Q: What does ML-r2SCAN meta-GGA give for Ta62Ni23N15 glass (remark: a learned potential made the glass)?
A: The mean bond length ⟨d⟩ is 2.755 angstrom.